compound  symmetry  method  result
La6Ni13In  I4/mcm  ML-r²SCAN  B0 92 GPa
Zr(0001) on SnO2(110) (rutile structure)  -  ML-r2SCAN+rVV10 with HSE06 band edges  n-type Schottky barrier height -0.4 eV